Estimates, from a fitted model

For each compound: ML-estimated unit-cell parameter c [Å]; ML-estimated melting point [kelvins]; ML-estimated Debye temperature [kelvins]; ML-estimated heat of formation [eV/at.]; ML-estimated average atomic volume [Å³/atom]
Mo3.04Re1.96Si3 (I4/mcm): 5.16, 2321, 388, -0.37, 14.00
Ag9LuTe6 (I4/m): 6.53, 1180, 148, -0.34, 24.6
La8C4I9As7 (P3m1): 11.33, 1286, 172, -1.2, 30.5
HgCs4I6 (P4/mnc): 12.58, 729, 84.0, -1.4, 48.7
Be2AgRb3F8 (P-3m1): 10.28, 831, 238, -3.0, 15.91
SnZnDy (P63/mmc): 8.38, 1581, 282, -0.62, 22.9
Sr2.68Ba0.32ZnN2O (P4/mmm): 11.91, 1435, 325, -1.3, 19.09
Fe3RbH6S2O14 (R-3m): 16.32, 824, 439, -1.5, 10.47
Co4Al9ErSi6 (P42/nmc): 9.58, 1423, 556, -0.44, 14.60
Tm0.02In0.98H3 (R-3c): 12.61, 403, 239, 0.27, 13.04
Pb3NiY5 (P63/mcm): 5.66, 1600, 217, -0.68, 26.2
YHoV2S8 (I41/amd): 8.87, 1536, 282, -1.4, 22.1
Ti2B (I4/mcm): 3.697, 2198, 671, -0.57, 12.78
NaH6O7Cl (P63mc): 6.90, 404, 351, -0.9, 9.89
Lu2SiNi14 (P42/mnm): 5.60, 1662, 376, -0.35, 12.61
YbSiSe (P-62m): 8.15, 1706, 262, -1.3, 22.3